These calculated values have been blurred a little, so none is exact

Compound  Symmetry  Case  Method  (0/-1) level measured from the valence band maximum [eV]
monoclinic HfO2  P21/c  nearest-neighbour configuration of Zr substituting for Hf and the Zr-on-Hf substitution  approximate HSE06  5.76